Machine-learning estimates, not calculations

| formula | functional | remark | result |
|---|---|---|---|
| LaMg (110)/Ge2ON2 (110) junction | surrogate r2SCAN+rVV10 | this method failed a lab check: work of separation | work of interfacial separation 3.18 J/m² |
| Pm-3m RuAl(111) on Pm-3n Mo3Ga(100) | surrogate r2SCAN+rVV10 | - | work of interfacial separation 5.49 J/m² |
| NdMg2 (111)/ZrTe3 (10-1) junction | surrogate r2SCAN+rVV10 | - | work of interfacial separation 2.04 J/m² |
| I41/amd MoB(001) on Fm-3m LaSb(100) | surrogate r2SCAN+rVV10 | - | work of interfacial separation 1.87 J/m² |
| monoclinic Al2O3 (100)/AlInAs2 (001) [zincblende (100)] junction | surrogate r2SCAN+rVV10 | - | work of interfacial separation 0.5 J/m² |
| Cu2ZnGeS4 (001)/BeSe (110) junction | surrogate r2SCAN+rVV10 | - | work of interfacial separation 0.33 J/m² |
| Nb2GaC (0001)/MgCN2 (01-12) junction | surrogate r2SCAN+rVV10 | this method failed a lab check: work of separation | work of interfacial separation 1.58 J/m² |
| LuPd (111)/Cr (111) junction | surrogate r2SCAN+rVV10 | - | work of interfacial separation 2.98 J/m² |
| TmTl (110)/Bi2GeTe4 (0001) junction | surrogate r2SCAN+rVV10 | this method failed a lab check: work of separation | work of interfacial separation 1.22 J/m² |
| NaCl (100)/Li2O (111) junction | surrogate r2SCAN+rVV10 | - | work of interfacial separation 0.26 J/m² |
| Pt2Si (101)/Co2FeAl (111) junction | surrogate r2SCAN+rVV10 | - | work of interfacial separation 4.21 J/m² |
| RuTe2 (111)/BeO (10-10) junction | surrogate r2SCAN+rVV10 | - | work of interfacial separation 0.37 J/m² |
| Mo2GaC (0001)/Ta2GaC (0001) junction | surrogate r2SCAN+rVV10 | - | work of interfacial separation 6.66 J/m² |
| HgPo (110)/PtSe2 (0001) junction | surrogate r2SCAN+rVV10 | - | work of interfacial separation 0.46 J/m² |
| Pt (110)/RbIO3 (11-20) junction | surrogate r2SCAN+rVV10 | this method failed a lab check: work of separation | work of interfacial separation 0.93 J/m² |
| PdSb2 (100)/CrSi2 (10-10) junction | surrogate r2SCAN+rVV10 | this method failed a lab check: work of separation | work of interfacial separation 2.12 J/m² |
| Pm-3m YPt3(110) on Pnma PtGe(011) | surrogate r2SCAN+rVV10 | - | work of interfacial separation 3.04 J/m² |
| P6/mmm ZrB2(0001) on P-3m1 CaCd2Sb2(0001) | surrogate r2SCAN+rVV10 | this method failed a lab check: work of separation | work of interfacial separation 2.32 J/m² |
| Ba2BiSbO6 (0001)/trigonal La2O3 (0001) junction | surrogate r2SCAN+rVV10 | - | work of interfacial separation 0.68 J/m² |
| BaWO4 (001)/YN (100) junction | surrogate r2SCAN+rVV10 | - | work of interfacial separation 0.79 J/m² |
| LiGa (100)/cubic CdS (100) junction | surrogate r2SCAN+rVV10 | this method failed a lab check: work of separation | work of interfacial separation 1.48 J/m² |
| Au(001) on MgWO4(−111) (wolframite structure) | surrogate r2SCAN+rVV10 | this method failed a lab check: a work of adhesion's change between two substrates | work of separation (WoS) 0.56 J/m² |
| MgO (110)/Pt3Sn (111) interface | surrogate r2SCAN+rVV10 | this method failed a lab check: a work of adhesion's change between two substrates | work of separation (WoS) 1.8 J/m² |
| MoP2 (111)/TaRu (111) junction | surrogate r2SCAN+rVV10 | - | work of interfacial separation 4.05 J/m² |